Learned estimates of DFT results for materials that may not exist (not simulated directly).

Compound & Symmetry & Case & Theory & Result \\
\hline
YSi₅ & Pm, #6 & (101̄) surface & ML-r²SCAN & ΔE_Cl* (r2SCAN) -1.94 eV \\
Cu2VZn & Fm-3m & (110) surface & ML-BEEF-vdW, on RPBE's structures & E_ads(N) from BEEF-vdW -1.45 eV \\
VGaSi & Cmcm, #63 & (010) surface & ML-r²SCAN & ΔE_F* (r2SCAN) -0.86 eV \\
CaZn₃Se₄ & P4̄3m, #215 & (100) surface & an ML model of the study of adsorption in HSE06 (starting from r2SCAN's structures) & energy of hydrogen adsorption with the Heyd–Scuseria–Ernzerhof (HSE06) functional 1.38 eV \\
LuScSbTe & P4/mmm, #123 & (103) surface & ML-BEEF-vdW, on RPBE's structures & E_ads(Cl) from BEEF-vdW -2.13 eV \\
HoInSe₃ & Cmc2₁, #36 & (110) surface & ML-r²SCAN & ΔE_O* (r2SCAN) 1.15 eV \\
Fe₂CuGa & F4̄3m, #216 & (311) surface & ML-r²SCAN & ΔE_H* (r2SCAN) -0.63 eV \\
RbLi₂VSn₂SeS₇ & P1̄, #2 & (011) surface & ML-RPBE & H adsorption energy (RPBE) -0.09 eV \\
V2AlIn5 & Pnnm & (111) surface & ML-RPBE & H adsorption energy (RPBE) -0.31 eV \\
BaGa2Bi2 & P21/c & (121) surface & ML-RPBE & C adsorption energy (RPBE) 3.98 eV \\
In₂B₃ & P2₁/m, #11 & (101̄) surface & ML-RPBE & E_ads of CO (RPBE) -0.28 eV \\
gallium borate & R3̄c, #167 & (101̄4) surface & ML-RPBE & E_ads of CO (RPBE) -0.36 eV \\
Ti₂NbGe₂ & P4/mbm, #127 & (110) surface & ML-r²SCAN & ΔE_F* (r2SCAN) -2.71 eV \\
Y₂O₂(TeO₃) & Aem2, #39 & (100) surface & ML-RPBE & N adsorption energy (RPBE) 2.54 eV \\
Sc10Fe2SnTe11 & R-3m & (11-20) surface & ML-RPBE & H adsorption energy (RPBE) -0.68 eV \\
Ce₂La₃ & Cmce, #64 & (010) surface & an ML model of the study of adsorption in HSE06+D4 (starting from r2SCAN's structures) & energy of adsorption of CO from the D4-corrected HSE06 hybrid functional -2.90 eV \\
Cs8Bi2Te & Immm & (110) surface & an ML model of the study of adsorption in HSE06 (starting from r2SCAN+rVV10's structures) & energy of oxygen adsorption with the Heyd–Scuseria–Ernzerhof (HSE06) functional 0.38 eV \\
CuMn₉O₁₀ & P1̄, #2 & (120) surface & ML-r²SCAN & energy of adsorption of NH₃ (r²SCAN meta-GGA) -0.80 eV \\
Ba3Ge2 & P4/mbm & (100) surface & an ML model of the study of adsorption in HSE06+D4 (starting from r2SCAN's structures) & energy of adsorption of sulfur from D4-corrected HSE06 -3.02 eV \\
ScZnTe & P2₁3, #198 & (100) surface & ML-RPBE & H adsorption energy (RPBE) -0.18 eV \\
Nb₄GaC₂ & Cmcm, #63 & (130) surface & ML-RPBE & E_ads of NH (RPBE) -1.33 eV \\
Hf₃TaFe₈ & P3m1, #156 & (011̄1) surface & ML-r²SCAN & ΔE_S* (r2SCAN) -3.54 eV \\
Ra₃V₂O₈ & R3̄m, #166 & (0001) surface & an ML model of the study of adsorption in HSE06+D4 (starting from r2SCAN's structures) & energy of adsorption of H₂O from the D4-corrected HSE06 hybrid functional -0.83 eV \\
Al₄Pd₂₀AgAu₁₁In₄ & P2/m, #10 & (001) surface & ML-r²SCAN & ΔE_H* (r2SCAN) -0.16 eV \\
Sc8Al7ZnPt8 & Cm & (010) surface & an ML model of the study of adsorption in HSE06+D4 (starting from r2SCAN+rVV10's structures) & energy of adsorption of oxygen from D4-corrected HSE06 -2.89 eV \\
NaNb9N6Se6 & P-31m & (10-10) surface & an ML model of the study of adsorption in HSE06 (starting from r2SCAN's structures) & energy of oxygen adsorption with the Heyd–Scuseria–Ernzerhof (HSE06) functional -0.99 eV \\
TaNbGeIrO₁₀ & P4/nmm, #129 & (101) surface & ML-RPBE & O adsorption energy (RPBE) 2.91 eV \\
Co₃Si₅P & P3̄m1, #164 & (0001) surface & ML-RPBE & Cl adsorption energy (RPBE) -0.38 eV \\
Ti₂Ni₂SnRuSe₃S₃ & P4mm, #99 & (110) surface & an ML model of the study of adsorption in HSE06+D4 (starting from r2SCAN's structures) & energy of adsorption of chlorine from D4-corrected HSE06 -1.24 eV \\
VFe2Co & P4/mmm & (001) surface & ML-RPBE & H adsorption energy (RPBE) -0.53 eV \\
FeGa₄Al & Fddd, #70 & (311) surface & an ML model of the study of adsorption in HSE06+D4 (starting from r2SCAN's structures) & energy of adsorption of fluorine from D4-corrected HSE06 -1.42 eV \\
Ti₃NbAu₂C₂ & P3m1, #156 & (0001) surface & an ML model of the study of adsorption in HSE06 (starting from r2SCAN's structures) & energy of hydrogen adsorption with the Heyd–Scuseria–Ernzerhof (HSE06) functional -0.94 eV \\